Calculated results with some random noise added

approximate HSE06 gives the first-neighbour pair formed by W substituting for Hf and a single Sc atom replacing Hf in Hf0.5Zr0.5O2 in hafnia's polar orthorhombic form, with Hf and Zr in alternate (001) planes a binding energy (Fermi level at mid-gap) of 0.57 eV.

approximate HSE06 gives an extra F atom between lattice sites and Nb at a site normally held by Hf side by side in monoclinic HfO2 (remark: Nb_Hf–F_i can rearrange into a lower defect; F_i can rearrange into a lower defect) an energy gain upon Nb_Hf(0) + F_i(-1) → Nb_Hf–F_i(-1) of -0.02 eV.